Learned estimates of DFT results for materials that may not exist (not first-principles results)

Calculations on ZnBeS2H5F4 in Pna21 with ML-r2SCAN yield a Young's modulus of 23.3 GPa. Calculations on ZrZnSe3 in Pnma with ML-r2SCAN+rVV10 yield a distance to the next valence band of 0.001 eV.